Machine-learning estimates for known or invented materials (not first-principles results).

[ML-DFT (r2SCAN)] sodium scandium sulfide (NaScS2) (Pmmn, No. 59): electronic contribution to the dielectric constant from r2SCAN = 5.6
[ML-hybrid DFT (HSE06)] Ge4Se9 (Pca21, No. 29), Se-site N (N(Se)) (remark: further charges may be stable): (0/-1) defect level above the top of the valence band = 1.0 eV
[ML-HSE06 on a learned potential's paths] calcium hydroxychloride (Ca(OH)Cl) (P63mc, No. 186), Ca diffusion via vacancies, ion charge: 2, path: the easiest: migration barrier = 1.2 eV
[ML-DFT (r2SCAN)] copper cadmium tin selenide (Cu2CdSnSe4) (I-42m, No. 121): ħω_p = 0.6 eV
[an ML model of the study of adsorption in HSE06 (starting from r²SCAN's structures)] thorium molybdenum arsenide (ThMoAs) (P-62m, No. 189), (10-10) slab: N adsorption energy (HSE06) = -2.2 eV
[ML-DFT (r2SCAN)] Ag (I4/mmm), dilute Ni solute: ΔH_sol (elemental solute reference) = 0.9 eV
[ML-r²SCAN+rVV10] mercury tin arsenide (Hg2SnAs2) (P-3m1, No. 164), (10-10) slab: γ_surf = 0.5 J/m²
[ML-DFT (r2SCAN)] HfZr2SiIrOs2 (Cmmm, No. 65): ħω_p = 3.6 eV
[ML-r²SCAN+rVV10] LiCl(100)/Li3Sb(111) stack (remark: this method failed a lab check): work of interfacial separation = 0.4 J/m²
[ML-r²SCAN with HSE06's shift] a-Ge66As34 (remark: a learned potential made the glass; this method failed a lab check): estimated Tauc gap = 0.5 eV
[ML-DFT (r2SCAN)] Ca3Y4S8 (C2/m), neutral S vacancy, S-rich: formation energy E_f = 5.2 eV
[ML-r²SCAN+rVV10 with HSE06 band edges] BaO(100) on an YScO3(001) substrate, fit 2: ΔEv (BaO relative to YScO3) = 0.8 eV
[ML-r²SCAN+rVV10 with HSE06 band edges] InGa3N4(010) [wurtzite (11-20)] on a Sb2S3(100) substrate: ΔEv (InGa3N4 relative to Sb2S3) = -0.5 eV
[ML-r²SCAN with HSE06 band edges] NbN/Si(111) interface (remark: this method failed a lab check): n-type Schottky barrier = 0.5 eV
[ML-hybrid DFT (HSE06)] Co8RuS8 (Fm-3m): estimated VBM–CBM gap = 0.0 eV
[ML-DFT (r2SCAN)] AcN (P63mc): mean κ_lat at room temperature with no phonon–isotope scattering (r2SCAN phonon BTE) = 26 W/mK